Surrogate-model predictions

ML-estimated HSE06 gives interstitially diffusing S with charge +2 in Si2N2O (Cmc21) (orthorhombic) a long-range migration barrier of 1.08 eV.